Learned estimates of DFT results for materials that may not exist

Crystal  Functional  Remark  Separation work [J/m²]
interface between Cu(111) and Y-terminated YB<sub>2</sub>(11−21)  ML-r2SCAN+rVV10  this method failed a lab check  2.49